ML estimates for known or invented materials (not calculations)

Within ML-r²SCAN+rVV10 with HSE06 band edges, the Br vacancy in Li2SeBr6 (P-31m, #162) (under the most favorable growth conditions for the defect) (remark: further charges may be stable) is found to have a defect formation energy E^f for a mid-gap Fermi level of 1.04 eV. The (100) face of ScHfSi2 (scandium hafnium silicide) (P21/m, #11) was studied in ML-r²SCAN, where its surface energy γ equals 1.63 J/m2. Within ML-r²SCAN, the (100) face of Ti4W8Au3 intermetallic (I4mm, #107) is found to have a workfunction of 4.37 eV. MgFeSe2 (P-4m2) was studied in ML-r²SCAN+rVV10, where its electron effective mass m* equals 3.8 m0. Pb(111) on top of Na2O(110) was studied in ML-r²SCAN+rVV10 (remark: this method failed a lab check), where its ideal work of separation equals 0.73 J/m2. Within ML-r²SCAN, crystalline PtTa on an a-ZrO2 substrate, interfacial oxygen 7 nm⁻² (remark: a learned potential made the glass; this method failed a lab check) is found to have an effective metal work function of 4.56 eV. Within ML-r²SCAN+rVV10, ScAl3(100)/cubic BN(110) (remark: this method failed a lab check) is found to have an ideal work of separation of 1.40 J/m2. Na(100)/SrTa4O11(10-12) was studied in ML-r²SCAN+rVV10 with HSE06 band edges (remark: this method failed a lab check), where its electron barrier height equals 0.59 eV. WSe2(0001)/As2Te3(001) was studied in ML-r²SCAN+rVV10 (remark: this method failed a lab check), where its ideal work of separation equals 0.28 J/m2. The Bi_K–K_Bi double antisite in K6BiO12 (potassium bismuth oxide) (R-3, #148) (charge: 0) was studied in ML-r²SCAN, where its site-exchange energy for two neighboring atoms equals 1.86 eV. V3Ge (I4/mmm) was studied in ML-PBEsol, where its electrical resistivity at 300 K equals 62 μΩ cm. Within ML-r²SCAN+rVV10, a Ti(0001) contact to ML SnS is found to have an energy per unit area to separate the interface into unrelaxed slabs of 4.99 J/m2. Within ML-RPBE, the (0001) face of Ca5InAl5 intermetallic (P-6m2, #187) is found to have a N adsorption energy (RPBE) of -0.83 eV. Within ML-BEEF-vdW, on RPBE's structures, the (001) surface of HfCoMg (Cmcm) is found to have an E_ads(H) from BEEF-vdW of -0.57 eV. Ba5Hf5Ge3C2O25 (P1, #1) was studied in ML-r²SCANh (remark: without LO-TO splitting), where its ω_max(Γ) equals 1425 cm^-1. Within ML-HSE06, YGaAs2 (yttrium gallium arsenide) (Pnma, #62) is found to have an estimated energy band gap of 0.00 eV. Within ML-r²SCAN+rVV10, C0.85N0.15:H glass (20 at.% H, ρ = 2.361 g/cm³) (remark: a learned potential made the glass) is found to have a modulus of elasticity of 272 GPa. Within ML-r²SCAN, the (311) face of AgPt5S8 (silver platinum sulfide) (F-43m, #216) is found to have a surface energy γ of 0.64 J/m2. SrxPb1−xTiO3 (x = 0.5)/YLuO3 grown on SrTiO3(001) was studied in an ML model of a dielectric-dependent hybrid + SOC (remark: this method failed a lab check), where its band offset CBM(YLuO3) − CBM(Sr0.5Pb0.5TiO3) equals 3.31 eV. Within ML-r²SCAN, the (11-20) face of CuMgZn2RhO5 (R3m, #160) is found to have an ionization potential of 4.49 eV. Within ML-r²SCAN, KNaMg3O4 (potassium sodium magnesium oxide) (P21, #4) is found to have an effective mass (holes) of 5.7 m0. Within ML-HSE06, Na2Sc9B16 (P-6m2) is found to have an estimated energy band gap of 0.00 eV. Within ML-r²SCAN with HSE06 band edges, Si on Ga's site in AgHg2GaS4 (I-42m) (remark: further charges may be stable) is found to have an ε(+1/0) − Ev of 1.16 eV. an InSb(110)/ZnGeP2(101) stack, fit 3 was studied in ML-r²SCAN+rVV10 with HSE06 band edges, where its band offset VBM(InSb) − VBM(ZnGeP2) equals 0.52 eV. Within ML-r²SCAN, LiY10UTe8 (Ibam) is found to have an estimated energy band gap of 0.00 eV. ordered Rb0.5K0.5ClF (I4mm, #107) was studied in ML-r²SCAN, where its effective mass (holes) equals 4.1 m0. Within ML-r²SCAN, Re3Ta on an a-ZrO2 substrate (remark: a learned potential made the glass; this method failed a lab check) is found to have an effective metal work function of 4.10 eV. Hf3Zr3N8 (P-62m) was studied in ML-HSE06 with spin-orbit coupling where it matters, over all directions, where its electron effective mass m* equals 0.48 m0. GaZrSiSrOx glass (Ga:Zr:Si:Sr = 59:26:8:7) was studied in ML-r²SCAN+rVV10 (remark: a learned potential made the glass), where its energy of formation from the elements equals -2.63 eV/atom. The (10-10) face of TiY3 intermetallic (P63/mmc, #194) was studied in an ML model of the study of adsorption in HSE06 (starting from r²SCAN's structures), where its adsorption energy E_ads of OH calculated with the HSE06 hybrid functional equals -2.67 eV. The (10-10) face of 2H-silver aluminum oxide (from the bulk band edges) was studied in ML-r²SCAN, where its ionization potential equals 5.78 eV. Zn2SnO4 (zinc orthostannate) (C2, #5) was studied in ML-r²SCAN, where its effective mass (holes) equals 2.79 m0.